Values estimated by a neural network for real and hypothetical materials (not first-principles results):

NiRhAs (#62), (114) slab; ML-BEEF-vdW, on RPBE's structures; O adsorption energy (BEEF-vdW) 0.80 eV
FeV₄Ni₄ (#139), (301) slab; ML-r²SCAN; O adsorption energy (r2SCAN) -2.39 eV
SrBeCdHgTe₄ (#150), (101̄1) slab; an ML model of the study of adsorption in HSE06 (starting from r2SCAN+rVV10's structures); hybrid-DFT (HSE06) adsorption energy for *S 0.06 eV
La21Zn24As3Rh8 (C2/m), (20-1) surface; an ML model of the study of adsorption in HSE06 (starting from r2SCAN's structures); hybrid-DFT (HSE06) adsorption energy for *H -0.71 eV